formula & symmetry & functional & result \\
\hline
hexagonal Ca$_2$SrSiAs$_4$ & P6$_3$ & ML-r²SCAN+SOC & r2SCAN gap with the coupling 0.87 eV \\
tetragonal Ga$_2$Ir$_3$V & P4/mmm & ML-DFT-r2SCAN & rms Fermi velocity 5.73 ×10⁵ m/s \\